Estimates from a network trained on simulations for known or invented materials.

formula & symmetry & functional & highest phonon frequency [cm-1] \\
\hline
AlHO$_{2}$ & Amm2, orthorhombic & ML-r²SCAN & 3382 \\
Be$_{2}$N$_{2}$Sr & P$\bar{3}$m1, trigonal & ML-r²SCAN & 931 \\